These calculated values have been blurred a little, so none is exact

approximate HSE06 hybrid DFT gives Si on Hf's site next to W on Hf's site in monoclinic HfO2 (P21/c) a double acceptor level (-1/-2) below Ec of 0.23 eV.
approximate HSE06 hybrid DFT gives N on O's site next to Zn on Ga's site in β-Ga2O3 (C2/m) a triple donor level (+3/+2) below Ec of 2.21 eV.
approximate HSE06 hybrid DFT predicts that substitutional N on the O site neighboring substitutional Zr on the Sc site (N(O)–Zr(Sc)) in cubic Sc₂O₃ (Ia3̄, #206) has a donor level (+1/0) below Ec of 3.96 eV.
approximate HSE06 hybrid DFT gives substitutional Li on the Zn site neighboring a Zn-on-Ga antisite (Li(Zn)–Zn(Ga)) in Ga1 In1 O4 Zn1 (P2/m, #10) (alloy in an ordered configuration) a double acceptor level (-1/-2) below Ec of 1.84 eV.
approximate HSE06 hybrid DFT gives B on C's site next to Be on Si's site in 4H-SiC (P63mc) (remark: B_C–Be_Si can rearrange into a lower defect) a double acceptor level (-1/-2) below Ec of 1.08 eV.
approximate HSE06 hybrid DFT gives substitutional Cu on the Zn site neighboring substitutional In on the Zn site (Cu(Zn)–In(Zn)) in O1 Zn1 a donor level (+1/0) below Ec of 0.54 eV.
approximate HSE06 hybrid DFT gives Mg on Al's site next to a vacancy of O in rhombohedral LaAlO3 (R-3c) a double donor level (+2/+1) below Ec of 5.44 eV.
approximate HSE06 hybrid DFT predicts that substitutional In on the Sn site neighboring substitutional In on the Sn site (In(Sn)–In(Sn)) in tetragonal SnO has a double acceptor level (-1/-2) below Ec of 0.26 eV.
approximate HSE06 hybrid DFT gives substitutional La on the Al site neighboring substitutional Ti on the Al site (La(Al)–Ti(Al)) in alpha-Al₂O₃ an acceptor level (0/-1) below Ec of 1.97 eV.
approximate HSE06 hybrid DFT gives Ga vacancy in zinc-blende GaP (F-43m) (remark: v_Ga can rearrange into a lower defect) a double acceptor level (-1/-2) below Ec of 1.2 eV.
approximate HSE06 hybrid DFT gives Ge on Al's site next to Zn on Al's site in wurtzite AlN (P63mc) a transition level (0/-2) below Ec of -0.15 eV.